Q: What does ML-r²SCAN+rVV10 give for monolayer PtTe$_2$ on a Pt$_3$Sn(111) electrode?
A: The work of separation without relaxation is 1.41 J/m2.

Task: estimate the ML-r2SCAN meta-GGA result for Hf$_3$Y in contact with HfO$_2$, interfacial oxygen 7 nm⁻² (remark: a learned potential made the glass; this method failed a lab check).
Answer: effective work function of the metal on the dielectric 3.34 eV

Q: What does ML-r2SCAN meta-GGA give for Zn$_2$InAlO$_5$ (No. 194) (remark: without LO-TO splitting)?
A: The highest phonon wavenumber at q = 0 (without LO–TO splitting) is 748 cm-1.

Task: estimate the ML model of a learned potential result for amorphous silicon tantalum yttrium oxynitride (Ta/(Si+Ta+Y) = 0.33, Y/(Si+Ta+Y) = 0.22, N/(N+O) = 0.27).
Answer: mass density ρ$_m$ 5.19 g/cc

Q: What does ML-r²SCAN+rVV10 give for monolayer phosphorene on a Ti(0001) electrode?
A: The work of separation without relaxation is 5.78 J/m2.

Task: estimate the ML-r²SCAN+rVV10 result for a Mg(0001)/TiN(001) stack (remark: this method failed a lab check).
Answer: work of separation (WoS) 1.10 J/m2

Q: What does ML-r²SCAN+rVV10 give for a-P$_{0.8}$B$_{0.2}$O$_{2.3}$ (remark: a learned potential made the glass)?
A: The Young's modulus is 52.5 GPa.

Task: estimate the ML-r2SCAN meta-GGA result for BaTi7Co7Ge11Ru11 (P4).
Answer: Drude plasma frequency 1.76 eV

Task: estimate the ML-r²SCAN+rVV10 with HSE06 band edges result for a Ta(110)/InTaO$_4$(010) stack.
Answer: Schottky barrier to the conduction band 1.14 eV

Task: estimate the ML-PBEsol+U result for K$_3$Ta$_2$MoO$_9$ (No. 12).
Answer: ε$_s$ 80

Q: What does ML-r2SCAN meta-GGA give for YbMoO$_4$Cl (No. 2)?
A: The bulk modulus B$_0$ is 65 GPa.

Q: What does ML-r²SCAN+rVV10 with HSE06 band edges give for orthorhombic As$_2$O$_5$(101) with a hexagonal Zn(0001) overlayer (remark: this method failed a lab check)?
A: The Schottky barrier to the conduction band is 0.39 eV.